Surrogate-model predictions

The nearest-neighbour configuration of interstitial C and Ta at a site normally held by Hf in m-HfO2 was studied in ML-predicted HSE06, where its binding energy of the complex formed via Ta_Hf(+1) + C_i(+2) → Ta_Hf–C_i(+3) equals -0.08 eV.